A fitted model's guesses for possibly hypothetical materials

Calculations on the ZnPdZr (10$\bar{1}$3) surface in P6$_3$/mmc, hexagonal with ML-DFT-r2SCAN yield an E$_{surf}$ of 1.63 J/m2.

Calculations on Sr$_3$Ta$_2$Ge$_2$N$_8$ in Pca2$_1$, orthorhombic with ML-DFT-r2SCAN yield a compression modulus of 87 GPa.

With ML-DFT-r2SCAN, we obtain for a-HfO$_2$ covered by crystalline ZnNbN$_2$ (remark: a learned potential made the glass) a work per unit area to separate the interface without relaxation of 1.95 J/m2.

With ML-DFT-HSE06, we obtain for Cd$_2$Si$_{21}$Os$_3$S$_{50}$ in C2/c, monoclinic a predicted band-gap energy of 1.59 eV.

With ML-DFT-r2SCAN, we obtain for Ca$_2$TiPt$_4$Si$_3$ in Cmcm, orthorhombic an intraband plasma frequency of 2.86 eV.

Calculations on YPdScSe$_3$ in Amm2, orthorhombic with ML-DD-r2SCANH with spin-orbit coupling yield a predicted band-gap energy of 0.64 eV.

Calculations on Si$_2$CN$_4$(100) covered by Pb$_2$OClF(001) with ML-r2SCAN+rVV10 (remark: this method failed a lab check) yield a work of separation W$_{sep}$ of 1.02 J/m2.

Calculations on a neutral Ir vacancy in Y3Mg3Ir2Pt in P-62m (Ir-rich) with ML-DFT-r2SCAN yield a defect formation energy of 1.83 eV.

Calculations on LaRh$_2$SbP in P4/nmm, tetragonal with ML-DFT-r2SCAN yield an intraband plasma frequency of 3.36 eV.

With ML-DFT-r2SCAN, we obtain for ScNbAlGa in Pmmm, orthorhombic a formation energy per atom of -0.45 eV atom⁻¹.

With ML-r2SCAN+rVV10, we obtain for non-crystalline Te$_{0.55}$Nb$_{0.3}$Hf$_{0.15}$O$_{2.15}$ (remark: a learned potential made the glass) a Young's modulus of 61 GPa.

Calculations on monoclinic Ba8ZrCdGe2N10 in P2_1 with ML-G0W0 with spin-orbit coupling yield a predicted band-gap energy of 2.33 eV.

With ML-r2SCAN+rVV10, we obtain for MnRh3Sb4 in Pmc21 a compression modulus of 123 GPa.

Calculations on a Zn-on-Ca antisite in Ca$_2$ZnO$_3$ in Pnma, orthorhombic (under the most favorable growth conditions for the defect) with ML-r2SCAN with HSE06 band edges (remark: further charges may be stable) yield a midgap formation energy of 0.71 eV.

With an ML model of a dielectric-dependent hybrid + spin-orbit coupling, we obtain for K0.5Ag0.5NbO3/KTa0.5Nb0.5O3 on Ba0.5Sr0.5TiO3(001) (remark: this method failed a lab check) a valence band offset E$_v$(first layer) − E$_v$(second layer) of 0.45 eV.

With ML-DFT-r2SCAN, we obtain for PdCu$_2$Au in C2/m, monoclinic a predicted band-gap energy of 0.00 eV.